Crystal; Functional; Remark; Work of separation [J/m²]
gold(001)–thorium dioxide (111) (fluorite structure) interface; ML-r²SCAN+rVV10; this method failed a lab check; 0.84
nickel monoaluminide (110)–niobium pentoxide (111) (B-type pentoxide structure) interface; ML-r²SCAN+rVV10; this method failed a lab check; 0.98
silver(111)–BaO-ended barium zirconate (001) (cubic perovskite structure) interface; ML-r²SCAN+rVV10; this method failed a lab check; 0.62
lanthanum(111)–calcium tungstate (001) (scheelite structure) interface; ML-r²SCAN+rVV10; this method failed a lab check; 1.46
antimony(0001)–magnesium orthosilicate (100) (olivine structure) interface; ML-r²SCAN+rVV10; this method failed a lab check; 0.37
yttrium(0001)–calcium carbonate (10−14) (calcite structure) interface; ML-r²SCAN+rVV10; this method failed a lab check; 1.16
Cu3Au(111) on Sc2Si2O7(110) (thortveitite structure); ML-r²SCAN+rVV10; this method failed a lab check; 0.68
Fe(110) on TiSi-ended Ti5Si3(0001) (Mn5Si3 structure); ML-r²SCAN+rVV10; this method failed a lab check; 3.96
calcium(001)–lanthanum oxide (0001) (A-type sesquioxide structure) interface; ML-r²SCAN+rVV10; this method failed a lab check; 0.79
platinum(001)–tungsten monoboride (110) (α-MoB structure) interface; ML-r²SCAN+rVV10; this method failed a lab check; 4.44
CoAl(110) on MgF2(110) (rutile structure); ML-r²SCAN+rVV10; this method failed a lab check; 0.53
scandium trialuminide (111)–aluminum nitride (10−10) (wurtzite structure) interface; ML-r²SCAN+rVV10; this method failed a lab check; 2.14